Machine-learning estimates for known or invented materials (not calculations):

According to ML-HSE06 + SOC, an Al$_{0.25}$Ga$_{0.75}$Sb/Al$_{0.75}$Ga$_{0.25}$As$_{0.375}$Sb$_{0.625}$ heterostructure (substrate: InP(001)) (remark: this method failed a lab check) has a hole barrier from the first layer into the second of 0.57 eV.
At the ML-RPBE level, the (0001) GaSiS surface (R$\bar{3}$m) shows an adsorption energy of CO by RPBE of 0.12 eV.
At the ML-DD-RSH-CAM level, H in an interstitial position in GaGeCO$_6$ (Cmce) (remark: further charges may be stable) shows a transition level above valence band (+1/0) of 4.95 eV.
According to ML-r²SCAN, Ni10Zn8GeAs2 (P-3m1) has a plasma frequency of 4.53 eV.
According to ML-r²SCAN, CsRbCO3 (Cmcm) has a static dielectric constant of 6.8.
At the ML-r2SCAN+D3 level, amorphous GaAsSe (atomic ratio Ga:As:Se = 10:23:67) (remark: a learned potential made the glass) shows a predicted gap without tail states of 1.52 eV.
According to ML-r²SCAN, a dilute Si solute in Ti (P63/mmc) has a heat of solution from its element of -1.37 eV.
At the ML-r²SCAN level, GaSi$_4$H$_3$Se (P2$_1$/m) shows a bulk modulus of 18.8 GPa.
At the ML-r2SCAN+rVV10 with HSE06 band edges level, Na$_2$O(111) (antifluorite type) with a Pt(111) overlayer shows an electron barrier of 2.66 eV.
At the ML-r²SCAN level, SrCoO$_2$ (I$\bar{4}$2m) shows a predicted band gap of 1.03 eV.
At the ML-r2SCAN+rVV10 level, a dilute W solute in Y (R-3m) shows a heat of solution from its element of 1.89 eV.
According to ML-r²SCAN, KMg$_2$(BF$_4$)F$_4$ (C2/m) has a bulk modulus of 39.9 GPa.